Neural-network predictions for real and hypothetical materials.

| Compound | Space group | Case | Functional | Remark | Result |
|---|---|---|---|---|---|
| TaMgBiO₅ | P2₁/c, monoclinic | Va_{Bi}, in the growth regime where the defect forms most readily | ML-r2SCAN with HSE06 band edges | further charges may be stable | midgap formation energy 2.25 eV |
| ZrTm₂O₅ | Cmcm, orthorhombic | Va_{O}, in the growth regime where the defect forms most readily | ML-r2SCAN with HSE06 band edges | further charges may be stable | midgap formation energy -0.28 eV |
| MoZrBaN₄ | P2₁/m, monoclinic | Nᵢ, in the growth regime where the defect forms most readily | ML-r2SCAN with HSE06 band edges | further charges may be stable | midgap formation energy 2.56 eV |
| TiMgS₂ | P6₃/mmc, hexagonal | vanadium incorporated on the Mg sublattice, in the growth regime where the defect forms most readily | ML-r2SCAN+rVV10 with HSE06 band edges | further charges may be stable | midgap formation energy 0.48 eV |
| NbCu₃Se₂S₂ | Cmm2, orthorhombic | Nb_{Cu}, in the growth regime where the defect forms most readily | ML-r2SCAN with HSE06 band edges | further charges may be stable | midgap formation energy 3.33 eV |
| Ge(SeO3)2 | P21/c | interstitial Ge, in the growth that favours it most | ML-r2SCAN with HSE06 band edges | further charges may be stable | midgap formation energy 4.63 eV |
| SnCa₄Se₂S₃ | P4/nmm, tetragonal | Cuᵢ | an ML model of the study of a defect (r2SCAN, against HSE06's band edges) | further charges may be stable | formation energy of the defect with the Fermi level at mid-gap, under growth conditions that favour it 1.21 eV |
| M-type TaHoO₄ | - | Fe_{Ta}, in the growth regime where the defect forms most readily | ML-r2SCAN with HSE06 band edges | further charges may be stable | midgap formation energy 0.36 eV |
| Zn4CrN4S | I-4 | Li on Zn's site | an ML model of the study of a defect (r2SCAN+rVV10, against HSE06's band edges) | further charges may be stable | formation energy of the defect with the Fermi level at mid-gap, under growth conditions that favour it 1.35 eV |
| TiSiO₄ | F-43m, cubic | Cr_{Si}, in the growth regime where the defect forms most readily | ML-r2SCAN with HSE06 band edges | further charges may be stable | midgap formation energy 1.19 eV |
| Mg2Si3O8 | C2/m | Si on Mg's site, in the growth that favours it most | ML-r2SCAN with HSE06 band edges | further charges may be stable | midgap formation energy 1.98 eV |
| GeSiS₄ | I-4, tetragonal | F_{S} | an ML model of the study of a defect (r2SCAN, against HSE06's band edges) | further charges may be stable | formation energy of the defect with the Fermi level at mid-gap, under growth conditions that favour it 1.31 eV |